Surrogate-model predictions for possibly hypothetical materials.

We ran ML-r²SCAN+rVV10 with HSE06 band edges on Cd on Zn's site in CdZnS2 (Cm) (in the growth that favours it most) (remark: further charges may be stable) and found that its formation energy (EF = Eg/2) is 0.01 eV.
When F(S) in beta-potassium bismuth disulfide (under the most favorable growth conditions for the defect) is calculated with ML-r²SCAN+rVV10 with HSE06 band edges (remark: further charges may be stable), the formation energy (EF = Eg/2) is 0.28 eV.
When interstitial H in GaIn3N4 (P63mc) is calculated with an ML model of the study of a defect (r²SCAN, against HSE06's band edges, with one trapped carrier's self-interaction removed) (remark: further charges may be stable), the defect formation energy for a midgap Fermi level, minimized over the allowed atomic chemical potentials is 0.26 eV.
When interstitial H in Bi3O4Br (Pnna) is calculated with an ML model of the study of a defect (r²SCAN, against HSE06's band edges) (remark: further charges may be stable), the defect formation energy for a midgap Fermi level, minimized over the allowed atomic chemical potentials is 0.12 eV.
We ran ML-r²SCAN with HSE06 band edges on N(Se) in orthorhombic Ag3PSe4 (Pmn2_1, No. 31) (under the most favorable growth conditions for the defect) (remark: further charges may be stable) and found that its formation energy (EF = Eg/2) is 2.29 eV.
When V on In's site in In2S3 (Ia-3) is calculated with an ML model of the study of a defect (r²SCAN, against HSE06's band edges, with one trapped carrier's self-interaction removed) (remark: further charges may be stable), the defect formation energy for a midgap Fermi level, minimized over the allowed atomic chemical potentials is 0.26 eV.
When interstitial H in CdP2O6 (C2/c) (in the growth that favours it most) is calculated with ML-r²SCAN with HSE06 band edges (remark: further charges may be stable), the formation energy (EF = Eg/2) is 0.85 eV.
We ran ML-r²SCAN with HSE06 band edges on V(In) in tetragonal ErIn2O4Cl (P4/mmm, No. 123) (under the most favorable growth conditions for the defect) (remark: further charges may be stable) and found that its formation energy (EF = Eg/2) is 5.12 eV.
When F(O) in tetragonal La3As2O7Cl (P4_2/mnm, No. 136) (under the most favorable growth conditions for the defect) is calculated with ML-r²SCAN with HSE06 band edges (remark: further charges may be stable), the formation energy (EF = Eg/2) is 1.03 eV.
When B(Ge) in cubic TiPtGe (F-43m, No. 216) (under the most favorable growth conditions for the defect) is calculated with ML-r²SCAN with HSE06 band edges (remark: further charges may be stable), the formation energy (EF = Eg/2) is 2.58 eV.
When Li(Hg) in trigonal HgTe (mercuric telluride) (P3_221, No. 154) (under the most favorable growth conditions for the defect) is calculated with ML-r²SCAN+rVV10 with HSE06 band edges (remark: further charges may be stable), the formation energy (EF = Eg/2) is 0.20 eV.
When H(i) in tetragonal Cu2ZnHfTe4 (I-4, No. 82) is calculated with an ML model of the study of a defect (r²SCAN, against HSE06's band edges) (remark: further charges may be stable), the defect formation energy for a midgap Fermi level, minimized over the allowed atomic chemical potentials is 1.50 eV.
When H(i) in monoclinic Fe3AlO6 (Cm, No. 8) is calculated with an ML model of the study of a defect (r²SCAN, against HSE06's band edges) (remark: further charges may be stable), the defect formation energy for a midgap Fermi level, minimized over the allowed atomic chemical potentials is 0.34 eV.
We ran ML-r²SCAN with HSE06 band edges on F(Se) in tetragonal Cu2GaAlSe4 (I-42m, No. 121) (under the most favorable growth conditions for the defect) (remark: further charges may be stable) and found that its formation energy (EF = Eg/2) is 2.20 eV.
When H(i) in rhombohedral Ba2OS (R-3m, No. 166) (under the most favorable growth conditions for the defect) is calculated with ML-r²SCAN+rVV10 with HSE06 band edges (remark: further charges may be stable), the formation energy (EF = Eg/2) is 0.49 eV.
We ran ML-r²SCAN+rVV10 with HSE06 band edges on Sb vacancy in GaInSb2 (P-4m2) (in the growth that favours it most) (remark: further charges may be stable) and found that its formation energy (EF = Eg/2) is 2.16 eV.
We ran ML-r²SCAN with HSE06 band edges on N(i) in orthorhombic C14H15NO2 (Aea2, No. 41) (under the most favorable growth conditions for the defect) (remark: further charges may be stable) and found that its formation energy (EF = Eg/2) is 3.00 eV.
When K(i) in orthorhombic MgCN2 (magnesium carbodiimide) (Pna2_1, No. 33) is calculated with an ML model of the study of a defect (r²SCAN, against HSE06's band edges) (remark: further charges may be stable), the defect formation energy for a midgap Fermi level, minimized over the allowed atomic chemical potentials is 3.36 eV.
We ran an ML model of the study of a defect (r²SCAN, against HSE06's band edges) on H(i) in cubic CaO (calcia) (Fm-3m, No. 225) (remark: further charges may be stable) and found that its defect formation energy for a midgap Fermi level, minimized over the allowed atomic chemical potentials is 1.75 eV.
We ran an ML model of the study of a defect (r²SCAN, against HSE06's band edges) on Se(i) in rhombohedral Li4Ca4Si2S5 (R-3m, No. 166) (remark: further charges may be stable) and found that its defect formation energy for a midgap Fermi level, minimized over the allowed atomic chemical potentials is 3.15 eV.
We ran ML-r²SCAN with HSE06 band edges on Li(Sr) in triclinic Sr4Hf3SnO12 (P-1, No. 2) (under the most favorable growth conditions for the defect) (remark: further charges may be stable) and found that its formation energy (EF = Eg/2) is 0.22 eV.
We ran ML-r²SCAN with HSE06 band edges on Ir(Zr) in NASICON-type BaZr4(PO4)6 (under the most favorable growth conditions for the defect) (remark: further charges may be stable) and found that its formation energy (EF = Eg/2) is 1.08 eV.
When V(Ba) in tetragonal NaBaBe3As3 (P4/nmm, No. 129) (under the most favorable growth conditions for the defect) is calculated with ML-r²SCAN with HSE06 band edges (remark: further charges may be stable), the formation energy (EF = Eg/2) is 0.59 eV.
When Cl(O) in laurionite-type barium hydroxide chloride (under the most favorable growth conditions for the defect) is calculated with ML-r²SCAN with HSE06 band edges (remark: further charges may be stable), the formation energy (EF = Eg/2) is 2.20 eV.
We ran an ML model of the study of a defect (r²SCAN, against HSE06's band edges) on H(i) in orthorhombic B4As3P (Pmn2_1, No. 31) (remark: further charges may be stable) and found that its defect formation energy for a midgap Fermi level, minimized over the allowed atomic chemical potentials is 2.82 eV.
When Cl(O) in orthorhombic MgGa2O4 (magnesium gallium oxide) (Imma, No. 74) (under the most favorable growth conditions for the defect) is calculated with ML-r²SCAN with HSE06 band edges (remark: further charges may be stable), the formation energy (EF = Eg/2) is 0.97 eV.
When La(Sr) in trigonal SrPa2O6 (P-3m1, No. 164) (under the most favorable growth conditions for the defect) is calculated with ML-r²SCAN with HSE06 band edges (remark: further charges may be stable), the formation energy (EF = Eg/2) is -1.64 eV.
We ran an ML model of the study of a defect (r²SCAN, against HSE06's band edges) on interstitial H in Be32NiTe32 (R3m) (remark: further charges may be stable) and found that its defect formation energy for a midgap Fermi level, minimized over the allowed atomic chemical potentials is 1.43 eV.
We ran ML-r²SCAN with HSE06 band edges on N on O's site in NbAlTe2O2 (Pnma) (in the growth that favours it most) (remark: further charges may be stable) and found that its formation energy (EF = Eg/2) is 1.00 eV.
We ran an ML model of the study of a defect (r²SCAN+rVV10, against HSE06's band edges) on Mg(i) in monoclinic Ba2Cu2S3 (C2/m, No. 12) (remark: further charges may be stable) and found that its defect formation energy for a midgap Fermi level, minimized over the allowed atomic chemical potentials is 2.64 eV.
When Ga(Ge) in monoclinic GeS2 (germanium(IV) sulfide) (P2_1/c, No. 14) is calculated with an ML model of the study of a defect (r²SCAN+rVV10, against HSE06's band edges, with one trapped carrier's self-interaction removed) (remark: further charges may be stable), the defect formation energy for a midgap Fermi level, minimized over the allowed atomic chemical potentials is 0.40 eV.
When N(S) in monoclinic Na2CdSiTeS3 (Cm, No. 8) (under the most favorable growth conditions for the defect) is calculated with ML-r²SCAN with HSE06 band edges (remark: further charges may be stable), the formation energy (EF = Eg/2) is 2.25 eV.